Machine-learning estimates, not calculations

Calculations on the N_O substitutional defect in the first coordination shell of Sc occupying one Hf site in monoclinic HfO2 with ML-estimated HSE06 (remark: shallow levels aren't counted) yield a ε(+1/-2) above the valence band maximum of 2.12 eV.
Calculations on Lu on C's site next to Mg on C's site in 4H-SiC [P63mc] with surrogate HSE06 (remark: shallow levels aren't counted) yield a -1/-2 charge-state transition energy above the VBM of 2.57 eV.
With ML-HSE06, we obtain for Ca in place of one Ga atom paired with Cu substituting for Ga in monoclinic Ga2O3 (remark: shallow levels aren't counted) a 0/-1 charge-state transition energy above the VBM of 1.13 eV.